Surrogate-model predictions

Be (0001)/TaSi₂ (11−21) (C40 type) interface | ML-estimated r²SCAN+rVV10 (remark: this method has passed no lab check, and failed one on pairs that react) | W_sep 2.71 J/m2
film of CrB-type TaB (001) on tetragonal BaHfN₂ (001) | ML-estimated r²SCAN+rVV10 (remark: this method failed a lab check: work of separation) | W_sep 2.01 J/m2